# Machine-learning estimates for known or invented materials (not calculations)

When BaSrCo2N2 (P-4m2) is calculated with ML-r2SCAN, the shear modulus is 41.4 GPa.
We ran ML-r2SCAN on a film of Ti₃Sb on HfSiO₄ (remark: a learned potential made the glass) and found that its unrelaxed work of separation is 1.19 J/m².
When a (101̄0)-oriented surface of ordered WTe₁.₅Se₀.₅ (#194) is calculated with ML-r²SCAN+rVV10, the surface energy is 0.84 J/m2.
When CsNaSe2 (P63/mmc) is calculated with ML-r²SCAN+rVV10, the hole mass is 2.06 m_e.
We ran ML-r²SCAN+rVV10 on amorphous In56Pt44 oxide (remark: a learned potential made the glass) and found that its formation energy is -1.58 eV/atom.
We ran ML-r²SCAN with HSE06 band edges on Y at the Ag position (YAg) in BaAgP₃O₉ (#19) (in the growth that favours it most) (remark: further charges may be stable) and found that its formation energy with Fermi level in mid gap is 3.78 eV.
When a (011̄8)-oriented surface of In₄As₃ (#166) is calculated with ML-r2SCAN, the surface energy is 0.42 J/m2.
When a (112̄0)-oriented surface of NiSnF₆ (#148) (from the bulk band edges) is calculated with ML-r2SCAN, the ionization energy is 9.78 eV.
We ran ML-r²SCAN+rVV10 with HSE06 band edges on a film of tetragonal CuMnAs(001) on zircon-type HfSiO₄(110) (remark: this method failed a lab check) and found that its electron barrier is 2.19 eV.
When ScGa₂VO₆ (#146) is calculated with ML-r²SCAN+U, the bulk modulus is 206 GPa.
When a (010)-oriented surface of NdFeGe₂ (#63) is calculated with ML-r2SCAN, the surface energy is 1.16 J/m2.
When Pt₄Ir₃Au (#25) is calculated with ML-r2SCAN, the bulk modulus is 278 GPa.